Values estimated by a neural network for possibly hypothetical materials (not first-principles results)

ferroelectric orthorhombic hafnium oxide, substitutional Al impurity at the Hf site / ML-PBE0 (remark: further charges may be stable) / transition level above valence band (0/-1): 1.33 eV
monoclinic ordered SiSe₀.₅S₁.₅ [Cm], substitutional F impurity at the S site / ML-r2SCAN+rVV10 with HSE06 band edges (remark: further charges may be stable) / transition level above valence band (0/-1): 2.37 eV
orthorhombic Ag₂BaGeSe₄ [I222], substitutional Tl impurity at the Se site / ML-DD-RSH-CAM (remark: further charges may be stable) / transition level above valence band (0/-1): 0.54 eV
cubic TaLi₃S₄ [P4̄3m], S self-interstitial / ML-r2SCAN+rVV10 with HSE06 band edges (remark: further charges may be stable) / transition level above valence band (0/-1): 3.35 eV